Formula; Symmetry; Case; Theory; Remark; Result
Ra3PuCl8; No. 166; -; ML-r2SCAN+rVV10; -; hole effective mass 17 m_e
Hf4Ti6N3O13; No. 65; -; ML-DFT-r2SCAN; -; formation energy per atom -3.1 eV/atom
SiRu4; No. 87; (121) facet; ML-DFT-r2SCAN; -; work function Φ 4.9 eV
Sc2AlIn6W2N13; No. 2; -; ML-r2SCANh; without LO-TO splitting; highest phonon wavenumber at q = 0 (without LO–TO splitting) 905 cm⁻¹
Hg3V2O8; No. 123; -; ML-DFT-r2SCAN; -; predicted energy gap 1.9 eV
ScGa2O6; No. 12; -; ML-DFT-HSE06; -; formation energy per atom -1.9 eV/atom
KBa2Ta2VO9; No. 164; -; ML-DFT-r2SCAN; -; electron effective mass 1.0 m_e
K3PbBr8; No. 12; -; ML-DFT-HSE06; -; predicted energy gap 0.8 eV